# Machine-learning estimates for real and hypothetical materials (not first-principles results)

With ML-r²SCAN+rVV10, we obtain for Si0.7Sr0.3O0.9N0.53 glass (remark: a learned potential made the glass) an elastic modulus of 94 GPa.
Calculations on amorphous La66Al34 oxynitride with 13% N with ML-r²SCAN+rVV10 (remark: a learned potential made the glass) yield an elastic modulus of 87 GPa.
With ML-r²SCAN+rVV10, we obtain for Hf0.47Al0.46Sc0.07O0.74N0.66 glass (remark: a learned potential made the glass) an elastic modulus of 167 GPa.
With ML-r²SCAN+rVV10, we obtain for amorphous Ga45Ca41In14 oxide (remark: a learned potential made the glass) an elastic modulus of 89 GPa.
Calculations on ZrO2-ZnO glass (molar ratio 87:13) with ML-r²SCAN+rVV10 (remark: a learned potential made the glass) yield an elastic modulus of 136 GPa.
With ML-r²SCAN+rVV10, we obtain for amorphous Sn42Zn23Ga21Cu14 oxide (remark: a learned potential made the glass) an elastic modulus of 115 GPa.
With ML-r²SCAN+rVV10, we obtain for In2O3-ZnO-SnO2 glass (33.3 mol% In2O3 and 13.3 mol% SnO2, balance ZnO) (remark: a learned potential made the glass) an elastic modulus of 106 GPa.
Calculations on amorphous P72Si28 oxide with ML-r²SCAN+rVV10 (remark: a learned potential made the glass) yield an elastic modulus of 55 GPa.
Calculations on InO0.27N0.82 glass with ML-r²SCAN+rVV10 (remark: a learned potential made the glass) yield an elastic modulus of 94 GPa.
Calculations on H24N13Si63 glass (ρ = 2.004 g/cm³) with ML-r²SCAN+rVV10 (remark: a learned potential made the glass) yield an elastic modulus of 76 GPa.
With ML-r²SCAN+rVV10, we obtain for Se95Na5 glass (remark: a learned potential made the glass) an elastic modulus of 12.3 GPa.
With ML-r²SCAN+rVV10, we obtain for Ga2O3–SnO2–Al2O3 glass (41.7 mol% Ga2O3, 56.1 mol% SnO2, 2.2 mol% Al2O3) (remark: a learned potential made the glass) an elastic modulus of 130 GPa.
Calculations on Te76As15Se9 glass with ML-r²SCAN+rVV10 (remark: a learned potential made the glass) yield an elastic modulus of 18.5 GPa.
With ML-r²SCAN+rVV10, we obtain for amorphous Ni50Ca26Zr13Al11 oxide (remark: a learned potential made the glass) an elastic modulus of 96 GPa.
Calculations on amorphous C46Fe21Hf33 at 1.984 g/cm³ with ML-r²SCAN+rVV10 (remark: a learned potential made the glass) yield an elastic modulus of 159 GPa.
Calculations on Ta2O5–ZrO2–Al2O3 glass (57.3 mol% Ta2O5, 29.1 mol% ZrO2, 13.7 mol% Al2O3) with ML-r²SCAN+rVV10 (remark: a learned potential made the glass) yield an elastic modulus of 101 GPa.
Calculations on amorphous Al52Ge48 oxide with ML-r²SCAN+rVV10 (remark: a learned potential made the glass) yield an elastic modulus of 105 GPa.
Calculations on Hf0.54Y0.36Sr0.1O0.06N1.11 glass with ML-r²SCAN+rVV10 (remark: a learned potential made the glass) yield an elastic modulus of 122 GPa.
With ML-r²SCAN+rVV10, we obtain for amorphous Si13S74Te13 (remark: a learned potential made the glass) an elastic modulus of 12.0 GPa.
Calculations on ZnO–In2O3–B2O3 glass (83.7 mol% ZnO, 9.9 mol% In2O3, 6.4 mol% B2O3) with ML-r²SCAN+rVV10 (remark: a learned potential made the glass) yield an elastic modulus of 90 GPa.
With ML-r²SCAN+rVV10, we obtain for SiO2–B2O3–P2O5 glass (67.5 mol% SiO2, 18.5 mol% B2O3, 13.9 mol% P2O5) (remark: a learned potential made the glass) an elastic modulus of 50.0 GPa.
With ML-r²SCAN+rVV10, we obtain for amorphous Al26Te29Se45 (remark: a learned potential made the glass) an elastic modulus of 24.3 GPa.
With ML-r2SCAN, we obtain for B57Zn22Al21 glass (remark: a learned potential made the glass; the modulus is about 15% above a fully relaxed glass's) an elastic modulus of 146 GPa.
With ML-r²SCAN+rVV10, we obtain for amorphous In63Mg37 oxide (remark: a learned potential made the glass) an elastic modulus of 115 GPa.